Estimated by a model fitted to DFT

At the ML-r²SCAN+rVV10 level, I41md NbP(103) on P-62m TaN(11-20) shows a work of separation of 1.4 J/m^2.

According to ML-r²SCAN+rVV10, YNi2(110) [Fd-3m] on a MoP2(010) [Cmc21] substrate has a work of separation of 3.2 J/m^2.

At the ML-r²SCAN+rVV10 level, Ti3Al(0001) [P63/mmc] on a BaTiO3(100) [Amm2] substrate (remark: this method failed a lab check: work of separation) shows a work of separation of 2.8 J/m^2.

According to ML-r²SCAN+rVV10, TiAl(101) [P4/mmm] on a SrIn2O4(001) [Pnma] substrate (remark: this method failed a lab check: work of separation) has a work of separation of 2.4 J/m^2.

According to ML-r²SCAN+rVV10, CoSn(0001) [P6/mmm] on a Bi3Se4(0001) [R-3m] substrate has a work of separation of 1.6 J/m^2.

According to ML-r²SCAN+rVV10, Li(110) [Im-3m] on a ZnV2O6(10-1) [C2/m] substrate (remark: this method failed a lab check: work of separation) has a work of separation of 2.8 J/m^2.

According to ML-r²SCAN+rVV10, HfB2(0001) [P6/mmm] on a TlBr(110) [Pm-3m] substrate (remark: this method failed a lab check: work of separation) has a work of separation of 1.7 J/m^2.

At the ML-r²SCAN+rVV10 level, RuB2(100) [Pmmn] on a Rb2O(111) [Fm-3m] substrate (remark: this method failed a lab check: work of separation) shows a work of separation of 0.7 J/m^2.

At the ML-r²SCAN+rVV10 level, NiSi(011) [Pnma] on a MgSiN2(100) [Pna21] substrate (remark: this method failed a lab check: work of separation) shows a work of separation of 2.8 J/m^2.

According to ML-r²SCAN+rVV10, YRh2(100) [Fd-3m] on an AlGa3N4(010) [Cm] [wurtzite (11-20)] substrate (remark: this method failed a lab check: work of separation) has a work of separation of 2.5 J/m^2.

At the ML-r²SCAN+rVV10 level, FeAl3Si2(001) [Pbcn] on a Li3NbO4(100) [I-43m] substrate (remark: this method failed a lab check: work of separation) shows a work of separation of 1.3 J/m^2.

According to ML-r²SCAN+rVV10, AgGaS2(101) [I-42d] on an InN(11-20) [P63mc] substrate has a work of separation of 1 J/m^2.

According to ML-r²SCAN+rVV10, Pt(100) [Fm-3m] on a CaF2(110) [Fm-3m] substrate (remark: this method failed a lab check: work of separation) has a work of separation of 0.6 J/m^2.

According to ML-r²SCAN+rVV10, ScPd3(100) [Pm-3m] on a SrO(100) [Fm-3m] substrate (remark: this method failed a lab check: work of separation) has a work of separation of 1.1 J/m^2.

At the ML-r²SCAN+rVV10 level, K2SO4(100) [Pnma] on a La4Ti3O12(0001) [R-3] substrate shows a work of separation of 0.9 J/m^2.

According to ML-r²SCAN+rVV10, LaMg3(100) [Fm-3m] on a Tc(10-10) [P63/mmc] substrate has a work of separation of 2.9 J/m^2.

At the ML-r²SCAN+rVV10 level, Fm-3m ThN(100) on P4/nmm PbClF(001) (remark: this method failed a lab check: work of separation) shows a work of separation of 0.9 J/m^2.

According to ML-r²SCAN+rVV10, MoO2(100) [P42/mnm] on a PdCoO2(01-15) [R-3m] substrate has a work of separation of 1.5 J/m^2.

According to ML-r²SCAN+rVV10, Cu2ZnGeS4(110) [I-42m] on a SrSiO3(11-1) [C2/c] substrate has a work of separation of 0.5 J/m^2.

According to ML-r²SCAN+rVV10, AgCd2GaS4(100) [Pmn21] on an Ag2GeS3(110) [Cmc21] substrate has a work of separation of 1 J/m^2.

At the ML-r²SCAN+rVV10 level, the Os(0001)/SrMoO4(112) interface (remark: this method failed a lab check: a work of adhesion's change between two substrates) shows a work of separation of 0.9 J/m^2.

According to ML-r²SCAN+rVV10, YZn(111) [Pm-3m] on an Os(0001) [P63/mmc] substrate has a work of separation of 3.7 J/m^2.

According to ML-r²SCAN+rVV10, BaI2(001) [Pnma] on a GeO2(101) [P42/mnm] substrate has a work of separation of 0.5 J/m^2.

According to ML-r²SCAN+rVV10, Im-3m Nb(110) on P6/mmm TaB2(10-11) has a work of separation of 4.2 J/m^2.

At the ML-r²SCAN+rVV10 level, AuZn(110) [Pm-3m] on a TaGe2(0001) [P6222] substrate shows a work of separation of 2.1 J/m^2.

According to ML-r²SCAN+rVV10, LuMg(111) [Pm-3m] on a Gd2BiO2(101) [I4/mmm] substrate has a work of separation of 2.4 J/m^2.

At the ML-r²SCAN+rVV10 level, Mo3Ga(110) [Pm-3n] on a RuAs2(010) [Pnnm] substrate (remark: this method failed a lab check: work of separation) shows a work of separation of 3.2 J/m^2.

According to ML-r²SCAN+rVV10, CoGa(110) [Pm-3m] on a MnTe(10-12) [P63/mmc] substrate (remark: this method failed a lab check: work of separation) has a work of separation of 1.4 J/m^2.

According to ML-r²SCAN+rVV10, Pd2Si(11-21) [P-62m] on a Nb2AlC(0001) [P63/mmc] substrate has a work of separation of 4.3 J/m^2.

At the ML-r²SCAN+rVV10 level, P63/mmc Zr(10-11) on P63/m Nb3S4(10-10) shows a work of separation of 2.8 J/m^2.

According to ML-r²SCAN+rVV10, Sr3P2O8(0001) [R-3m] on a K2HgO2(001) [I4/mmm] substrate has a work of separation of 0.6 J/m^2.

According to ML-r²SCAN+rVV10, TaRu(101) [P4/mmm] on a RuO2(110) [P42/mnm] substrate has a work of separation of 4.6 J/m^2.